These calculated values have been blurred a little, so none is exact

formula  space group  system  functional  remark  result
4H-SiC  P63mc  B_Si substitutional defect in the first coordination shell of Sc on the Si sublattice  approximate HSE06  -  stabilization energy of the pair in B_Si(0) + Sc_Si(0) → B_Si–Sc_Si(0) 0.98 eV
silicon  -  interstitial Fe and one Zn atom in place of a host Si atom on neighbouring sites  approximate HSE06  -  neutral complex dissociation energy 2.34 eV
monoclinic HfO2  -  complex of S substituting for O and a F_i interstitial  approximate HSE06  S_O–F_i(+6) can rearrange into a lower defect; S_O–F_i(+6) may not be converged; S_O–F_i can rearrange into a lower defect; the host may rearrange around S_O(+6); S_O(+6) may not be converged; the host may rearrange around F_i(0); F_i can rearrange into a lower defect  binding energy (positive if they attract) (S_O(+6) + F_i(0) → S_O–F_i(+6)) 1.64 eV
monoclinic ZrO2  -  extra, interstitial F atom beside substitutional Cl on the O sublattice  approximate HSE06  F_i(+1) can rearrange into a lower defect; F_i can rearrange into a lower defect  binding energy of the +2 complex 2.32 eV